- Zn$_3$BaO$_4$ in Ama2, no. 40: ML-r²SCAN+rVV10 conduction-band effective mass 0.3 m_e
- Mg$_2$Rb$_4$S$_5$ in P1, no. 1: ML-r²SCAN+rVV10 conduction-band effective mass 0.7 m_e
- ZrSrBaO$_4$ in I4/mmm, no. 139: ML-r2SCAN conduction-band effective mass 0.6 m_e
- Cs3Rb9Br13 in P321: ML-r²SCAN+rVV10 conduction-band effective mass 2.4 m_e
- CaAl$_{12}$O$_{19}$ (calcium hexaluminate) in P6$_3$mc, no. 186: ML-r2SCAN conduction-band effective mass 0.4 m_e
- CuB2O4 in P-1: ML-r²SCAN+U conduction-band effective mass 15 m_e
- Cs2ReCl5F in I4mm: ML-r²SCAN+rVV10 conduction-band effective mass 16 m_e
- CdLi$_2$Br$_4$ in Cmmm, no. 65: ML-r2SCAN conduction-band effective mass 0.4 m_e